Estimates, from a fitted model

For each compound: ML-estimated melting point [K]; ML-estimated enthalpy of formation [eV/atom]
Li₀.₀₂₅₅Na₀.₀₀₄₅MnO₂ 1649 -1.83
ClO [Fdd2] 158 -0.14
ordered Zn₀.₂₅Cd₀.₇₅Br₂ 738 -1.09
Tl2S3 663 -0.24
ZrBr₄ 593 -1.58
Mn₃N 1555 -0.31
BaTc [Pm3̄m] 1076 0.30
LuCu 1352 -0.24
ZrBr₀.₀₄Cl₂.₈₃ 774 -2.00
Mg₇Fe₂ 954 0.06
NbPb₂Cl₁₃ 463 -1.06
CuSb2S3I 748 -0.32
RuMn 1870 -0.09
TeBr₄ 451 -0.39
Cs₃PrBr₆ 1035 -2.18
Hf2C0.8924Si0.0276 2884 -0.81
Cs₄CuI₆ 736 -1.44
Tl₄PbGa₃ 456 0.01
TaGaO 1754 -1.46
Ce4S12Sn3 [R3c] 1449 -1.56
TbEu₃H₉ 1191 -0.68
TbCd₂I₇ 771 -1.02
Er₂₆Ir₈Al₉ 1493 -0.68
TaGa2 [P63/mmc] 1510 -0.21
Na8Ce4ZrO14 1582 -2.86
In₄Pt 771 -0.34
CuSn(PSe3)2 823 -0.23
KCoBr₃ 743 -1.25
K2NdCl5 903 -2.50
Rb₃TbF₆ 1274 -3.51
SOF2 164 -1.56
K₉Zn₃Br₁₆Cl 732 -1.76